# Surrogate-model predictions for possibly hypothetical materials

When a stack of two MnSi$_{4}$N$_{2}$H$_{4}$Cl$_{2}$ monolayers is calculated with ML-r2SCAN+rVV10 (remark: this method failed a lab check), the work of separation is 0.246 J/m².
When the largely disordered La$_{3}$Mo–HfO$_{2}$ interface is calculated with ML-r2SCAN (remark: a learned potential made the glass; this method failed a lab check), the effective work function is 3.31 eV.
When a dilute Cr solute in C (P63/mmc) is calculated with ML-r2SCAN+rVV10, the heat of solution from its element is 5.00 eV.
We ran ML-r2SCAN+rVV10 on Ca$_{2}$SrAs$_{2}$ (No. 164) and found that its hole mass is 1.05 m_e.
When amorphous B79Y16P5 oxide is calculated with ML-r2SCAN+rVV10 (remark: a learned potential made the glass), the Young's modulus is 55 GPa.
When YLaSi$_{2}$F$_{14}$ (No. 14) is calculated with ML-r2SCAN, the hole mass is 20.8 m_e.
We ran ML-r2SCAN+U on barium molybdate(VI) (No. 62) and found that its electronic permittivity is 3.31.
We ran ML-r2SCAN on a neutral Be vacancy in SnAl$_{2}$BeN$_{4}$ (No. 121) (under beryllium-rich conditions) and found that its formation energy is 6.86 eV.
When KNaC2 (Pnma) is calculated with ML-r2SCAN, the formation energy is 0.12 eV/atom.
When the Tb/AlN(0001) contact is calculated with ML-r2SCAN, the interface energy is 0.15 J/m².
When Hf$_{2}$MgSrS$_{6}$ (No. 12) is calculated with ML-r2SCAN, the shear modulus is 26.3 GPa.
We ran ML-r2SCAN on the largely disordered SrZr–Al$_{2}$O$_{3}$ interface, interfacial oxygen 2 nm⁻² (remark: a learned potential made the glass; this method failed a lab check) and found that its effective work function is 3.16 eV.
When CdPoF6 (C2/m) is calculated with ML-r2SCAN+U, the hole mass is 1.56 m_e.
When Cu$_{3}$Hg$_{2}$O$_{4}$Br$_{2}$ (No. 139) is calculated with ML-PBEsol+U, the electronic permittivity is 6.03.
When a film of face-centered cubic Au(111) on orthorhombic PtSi(011), coincidence cell 3 is calculated with ML-r2SCAN+rVV10 (remark: this method failed a lab check), the work of separation is 2.30 J/m².
When PtBiTe(120) surface (No. 29) is calculated with ML-r2SCAN, the adsorption energy of OH by r2SCAN is 0.45 eV.
When a dilute Sr impurity in zinc metal (No. 217) is calculated with ML-r2SCAN, the heat of solution from its element is 0.62 eV.
We ran ML-HSE06 on RhBa$_{6}$As$_{2}$I$_{3}$ (No. 2) and found that its electronic permittivity is 6.34.
When In$_{10}$Sc$_{5}$Mg$_{9}$Si$_{7}$AsN$_{32}$ (No. 73) is calculated with ML-r2SCAN, the bulk modulus is 180 GPa.
When a-Hf$_{0.66}$La$_{0.14}$Al$_{0.12}$Si$_{0.08}$O$_{0.803}$N$_{0.712}$ is calculated with ML-r2SCAN+rVV10 (remark: a learned potential made the glass), the formation energy is -2.65 eV/atom.
When the (10-14) surface of FeAc3SbO8 (R-3m) is calculated with ML-r2SCAN, the ionization energy is 3.12 eV.
We ran ML-r2SCAN with HSE06's shift on a-(ZrO$_{2}$)$_{0.693}$(Y$_{2}$O$_{3}$)$_{0.222}$(Ta$_{2}$O$_{5}$)$_{0.085}$ (remark: a learned potential made the glass; this method failed a lab check) and found that its predicted Tauc gap is 5.05 eV.
We ran ML-r2SCAN+rVV10 on KBaY3Tl8Te10 (Pmm2) and found that its hole mass is 0.34 m_e.
We ran ML-r2SCAN+rVV10 with HSE06 band edges on the TaS$_{2}$–α-In$_{2}$Se$_{3}$ monolayer (octahedral In down) interface (remark: this method failed a lab check) and found that its electron barrier is 0.65 eV.
When the Lu/Si(110) contact, with interfacial H is calculated with ML-r2SCAN with HSE06 band edges (remark: this method failed a lab check), the electron barrier is 0.32 eV.
We ran ML-r2SCAN on the crystalline W$_{3}$MoC$_{4}$–HfO$_{2}$ interface (remark: a learned potential made the glass) and found that its unrelaxed work of separation is 1.62 J/m².
When OsZr$_{3}$Sc$_{3}$Sb$_{2}$(11$\bar{2}$0) surface (No. 189) is calculated with ML-RPBE, the adsorption energy of S by RPBE is -3.37 eV.
When Al0.5625Ga0.4375As0.3125Sb0.6875/Zn0.375Cd0.625S on InP(001) is calculated with ML-HSE06 + spin-orbit coupling (remark: this method failed a lab check), the electron barrier from the first layer into the second is -0.85 eV.
When Th$_{8}$Y$_{2}$K$_{3}$Te$_{4}$As$_{11}$ (No. 19) is calculated with ML-r2SCAN+rVV10, the bulk modulus is 53 GPa.
We ran ML-r2SCAN on W3Ga on amorphous HfO2 with 7 O/nm² between them (remark: a learned potential made the glass) and found that its unrelaxed work of separation is 2.66 J/m².
We ran ML-r2SCAN+rVV10 on ZnY$_{2}$O$_{4}$ (No. 186) and found that its predicted band gap is 3.18 eV.
We ran ML-r2SCAN+rVV10 on Ba3In2Te6 (C2/c) and found that its hole mass is 0.87 m_e.